Machine-learning estimates, not calculations

## polar orthorhombic HfO2 (No. 29), pair made of selenium replacing oxygen and a cobalt interstitial
estimated HSE results
binding energy (positive if they attract) (Se_O(-1) + Co_i(-2) → Se_O–Co_i(-3)): 0.83 eV